Estimated by a model fitted to DFT

## bismuth triiodide (0001) with a Ru7B3 (0001) overlayer
ML-estimated r2SCAN+rVV10 results
remark: this method failed a lab check: work of separation
work of separation: 1.3 J/m²

## hafnium dodecaboride (110) with a cubic tantalum nitride (100) overlayer
ML-estimated r2SCAN+rVV10 results
work of separation: 3.5 J/m²

## RuAl(110) on In2O3(01−12) (corundum structure)
ML-estimated r2SCAN+rVV10 results
remark: this method failed a lab check: a work of adhesion's change between two substrates
work of separation: 2.2 J/m²

## VTc (100) with a triiron aluminide (100) overlayer
ML-estimated r2SCAN+rVV10 results
work of separation: 5.2 J/m²

## Fd-3m LaRu2(100) on P213 RhSi(100)
ML-estimated r2SCAN+rVV10 results
work of separation: 3.2 J/m²

## beryllium telluride (110) with an Y2BiO2 (103) overlayer
ML-estimated r2SCAN+rVV10 results
remark: this method failed a lab check: work of separation
work of separation: 0.7 J/m²

## BaMoO3 (111) with a FeNi3 (111) overlayer
ML-estimated r2SCAN+rVV10 results
work of separation: 3.3 J/m²

## Hf2Ge (101) with a niobium monoboride (001) overlayer
ML-estimated r2SCAN+rVV10 results
work of separation: 4.1 J/m²

## lead sulfide (110) with a FeNi (101) overlayer
ML-estimated r2SCAN+rVV10 results
remark: this method failed a lab check: work of separation
work of separation: 1.7 J/m²

## tin sesquisulfide (101) with a silicon (110) overlayer
ML-estimated r2SCAN+rVV10 results
work of separation: 0.8 J/m²

## ScPtSb (110) with a SiGe (110) overlayer
ML-estimated r2SCAN+rVV10 results
work of separation: 2 J/m²

## cobalt monogermanide (100) with a LaCd (100) overlayer
ML-estimated r2SCAN+rVV10 results
work of separation: 3.1 J/m²

## tantalum disulfide (0001) with a NdGa2 (0001) overlayer
ML-estimated r2SCAN+rVV10 results
work of separation: 2.4 J/m²

## 6H SiC(0001)A on Pnma BaI2(001)
ML-estimated r2SCAN+rVV10 results
work of separation: 0.8 J/m²

## BaCu2O2 (001) with an indium monosulfide (100) overlayer
ML-estimated r2SCAN+rVV10 results
work of separation: 1 J/m²

## P21/m Ta2Se3(10-1) on P-3m1 NiTe2(0001)
ML-estimated r2SCAN+rVV10 results
work of separation: 0.4 J/m²